* O16PdPo7 (C2/m, #12): ML-DFT-r2SCAN estimated energy band gap 1.3 eV
* Br3OTi4 (Pm-3m, #221): ML-DFT-r2SCAN room-temperature resistivity 93 μΩ-cm
* amorphous S44Sr41La15 oxynitride with 25% N: ML-DFT-r2SCAN (remark: a learned potential made the glass) E_form -2.5 eV/atom
* Cr(110) (Im-3m)/PbSe(100) (Fm-3m), fit 3: ML-r²SCAN+rVV10 (remark: this method failed a lab check) separation work 2.1 J/m2
* Ba9Sc6Bi2WO24 (P1), Ba migration by the vacancy mechanism, charge: 2, path: the easiest: ML-r²SCAN on a learned potential's paths activation energy for migration 2.5 eV
* GaN(0001)A (P6_3mc)/BP(110) (F-43m) stack: ML-r²SCAN+rVV10 with HSE06 band edges hole barrier from the film into the substrate -1.4 eV
* AgAsCa (10-10) (P-62m, #189): ML-RPBE E_ad of O using RPBE -0.2 eV
* Pb(100) (Fm-3m)/TaBO4(110) (I4_1/amd): ML-r²SCAN+rVV10 with HSE06 band edges (remark: this method failed a lab check) n-type Schottky barrier 0.6 eV
* lithium scandate (LiScO2) (P2_1/c, #14), (10-2) facet: ML-DFT-r2SCAN valence band maximum below the vacuum level 5.5 eV
* ScU4Sn2O14 (Pm): ML-DFT-HSE06 clamped-ion dielectric permittivity ε(∞) 5.1
* Pm-3m SrTl(100) on Fm-3m CaF2(111): ML-r²SCAN+rVV10 (remark: this method failed a lab check) separation work 0.4 J/m2
* Ru(0001) on a LaGaO3(120) (orthorhombic perovskite type) substrate: ML-r²SCAN+rVV10 with HSE06 band edges n-type Schottky barrier 2.5 eV
* R-3 MnTiO3(0001) on R-3c Al2O3(0001), fit 2: ML-r²SCAN+rVV10 with HSE06 band edges hole barrier from the film into the substrate 1.3 eV
* a-SiO2/a-HfO2 interface with Ga–Li oxide interlayer (cation ratio 50:50): ML-DFT-r2SCAN (remark: a learned potential made the glass; this method failed a lab check; the HfO2 is largely crystalline) ΔV_th -0.53 V
* InxGa1−xN (x = 0.75)/In0.125Al0.5Ga0.375N on a (0001) AlN substrate: ML-HSE06+SOC (remark: this method failed a lab check) electron barrier from the first layer into the second layer 1.4 eV
* GaO12Ti3Tl9 (P2/m, #10): ML-DFT-HSE06 total (electronic + ionic) dielectric constant 22
* P4mm PbTiO3(100) on F-43m ScNiSb(110), fit 2: ML-r²SCAN+rVV10 with HSE06 band edges hole barrier from the film into the substrate -2.7 eV
* InxAl1−xP (x = 0.75)/Hg0.25Mg0.75S0.75Te0.25 on a (110) InP substrate: ML-HSE06+SOC (remark: this method failed a lab check) hole barrier from the first layer into the second layer 0.5 eV
* CsHoS2 (20-21) (P6_3/mmc, #194): ML-r²SCAN+rVV10 (remark: 4f levels left out) valence band maximum below the vacuum level 4.3 eV
* Co/β-Ga2O3(100): ML-r²SCAN with HSE06 band edges (remark: this method failed a lab check) n-type Schottky barrier 0.5 eV
* Pb(111) on an InTaO4(010) (wolframite type) substrate: ML-r²SCAN+rVV10 (remark: this method failed a lab check) ideal work of separation (W_sep) 0.7 J/m2
* Bi2SeSr4 (010) (Pbam, #55): ML-r²SCAN+D4 surface formation energy 0.6 J/m2
* La(111) on a TiSi(001) (FeB type) substrate: ML-r²SCAN+rVV10 (remark: this method failed a lab check) ideal work of separation (W_sep) 2.5 J/m2
* amorphous Si0.84Sr0.16O1.361N0.319: an ML model of a learned potential mass density ρ_m 2.8 g/cm3
* Cl5SbTi3 (C2/m, #12), temperature: 300: ML-DFT-r2SCAN mean κ_lat at 300 K with no phonon–isotope scattering (r2SCAN phonon BTE) 2.4 W m-1 K-1
* amorphous 45B2O3·32Bi2O3·15Lu2O3·8Al2O3: ML-r²SCAN with HSE06's shift (remark: a learned potential made the glass; this method failed a lab check) estimated Tauc gap 4.1 eV
* AgCs2Te6Th2Tl (Cmcm, #63): ML-DFT-HSE06 clamped-ion dielectric permittivity ε(∞) 6.9
* amorphous Zn45In14Te31S10: ML-DFT-r2SCAN (remark: a learned potential made the glass) DC dielectric constant 19
* AgMg2AlTe4 (I-42m): ML-r²SCAN+rVV10 bulk modulus B 44 GPa
* N3SnY4 (10-12) (P6_3/mmc, #194): ML-DFT-r2SCAN work function Φ 2.9 eV
* CsTlCaCl6 (P312): ML-r²SCAN+rVV10 CBM effective mass 1.5 m_0
* GaP/AlxGa1−xSb (x = 0.25) on a (110) GaSb substrate: ML-HSE06+SOC (remark: this method failed a lab check) hole barrier from the first layer into the second layer -0.4 eV